Q: What does ML-r2SCAN give for Rb₃LiCe₂S₆ in C2/m, #12?
A: The phonon contribution to the Helmholtz free energy (T = 600 K) is -176 meV/atom.

Task: estimate the ML-r²SCAN+rVV10 result for Rb₃NbTe₃Se in R3m, #160.
Answer: phonon contribution to the Helmholtz free energy (T = 600 K) -262 meV/atom